Approximate values: calculated results with some random noise added.

Q: What is the approximate r2SCAN+rVV10 with HSE06 band edges hole barrier from the lower sheet into the upper for 1L-zirconium disulfide/1L-Mo₀.₅W₀.₅Se₂ (remark: this method failed a lab check: barrier for holes)? A: 1.3 eV.
Here the hole barrier from the lower sheet into the upper for 1L-magnesium iodide/1L-Mo₀.₅W₀.₅Se₂ (remark: this method failed a lab check: barrier for holes) is given by approximate r2SCAN+rVV10 with HSE06 band edges as 1.54 eV.
Using approximate r2SCAN+rVV10 with HSE06 band edges, we find that the hole barrier from the lower sheet into the upper for 1L-Mo₀.₅W₀.₅Te₂/1L-PtSTe (remark: this method failed a lab check: barrier for holes) is 0.1 eV.
For 1L-phosphorene/1L-tin diselenide (remark: unreliable, as it has next to no gap; this method failed a lab check: barrier for holes), we find the approximate r2SCAN+rVV10 with HSE06 band edges hole barrier from the lower sheet into the upper to be about -1.04 eV.
When PtSeS on PtSTe (remark: this method failed a lab check: barrier for holes) is treated with approximate r2SCAN+rVV10 with HSE06 band edges, the hole barrier from the lower sheet into the upper is 1.21 eV.
The approximate r2SCAN+rVV10 with HSE06 band edges number for the hole barrier from the lower sheet into the upper of 1L-GeBi₂Te₄/1L-tin disulfide (remark: this method failed a lab check: barrier for holes) is about -1.66 eV.
For a system consisting of PbFI on Bi2Te2Se (remark: this method failed a lab check: barrier for holes), the approximate r2SCAN+rVV10 with HSE06 band edges hole barrier from the lower sheet into the upper is about 1.0 eV.
Note that the approximate r2SCAN+rVV10 with HSE06 band edges hole barrier from the lower sheet into the upper for 1L-molybdenum disulfide/1L-tin disulfide (remark: this method failed a lab check: barrier for holes) is -1.4 eV.
The approximate r2SCAN+rVV10 with HSE06 band edges functional places the hole barrier from the lower sheet into the upper for 1L-yttrium oxyiodide/1L-magnesium bromide (remark: this method failed a lab check: barrier for holes) at about -1.63 eV.
Q: What is the approximate r2SCAN+rVV10 with HSE06 band edges hole barrier from the lower sheet into the upper for 1L-platinum disulfide/1L-MoSTe (remark: this method failed a lab check: barrier for holes)? A: about 2.1 eV.
Modelling 1L-molybdenum disulfide/1L-gallium(II) sulfide (remark: this method failed a lab check: barrier for holes) with approximate r2SCAN+rVV10 with HSE06 band edges, one finds that the hole barrier from the lower sheet into the upper is -0.29 eV.
At the approximate r2SCAN+rVV10 with HSE06 band edges level, the hole barrier from the lower sheet into the upper for Mo0.5W0.5Te2 on HfS2 (remark: unreliable, as it has next to no gap; this method failed a lab check: barrier for holes) is about -2.38 eV.
In approximate r2SCAN+rVV10 with HSE06 band edges, the hole barrier from the lower sheet into the upper associated with PdS2 on MoSTe (remark: this method failed a lab check: barrier for holes) is 1.66 eV.
In the case of 1L-SrFI/1L-Mo₀.₅W₀.₅S₂ (remark: this method failed a lab check: barrier for holes), the hole barrier from the lower sheet into the upper from approximate r2SCAN+rVV10 with HSE06 band edges is about 1.0 eV.
[approximate r2SCAN+rVV10 with HSE06 band edges] The hole barrier from the lower sheet into the upper for BiTeBr on In2Se3-down (remark: this method failed a lab check: barrier for holes) is 0.99 eV.
Method: approximate r2SCAN+rVV10 with HSE06 band edges; property: hole barrier from the lower sheet into the upper; structure: 1L-molybdenum sulfide selenide/1L-tungsten sulfoselenide (remark: this method failed a lab check: barrier for holes); value: about 0.85 eV.
